Neural-network predictions for materials that may not exist (not calculations):

At the ML-r2SCAN meta-GGA level, monoclinic Ti₂CuGa₃ [Cm] shows a solar absorptance of an opaque sample of 47.8 %. According to ML-r2SCAN meta-GGA, orthorhombic FePd₈Sb₂ [Immm] has a predicted E_gap with SO coupling of 0.00 eV. According to ML-r2SCAN meta-GGA, tetragonal NaAlSiSe₄ [I4̄] (at a temperature of 300 K) has a thermal diffusivity due to phonons of 0.74 mm²/s. At the ML-r²SCAN+U level, monoclinic Nb₉V₁₀WO₄₁ [Cm] shows a speed of sound (longitudinal) of 7.35 km/s.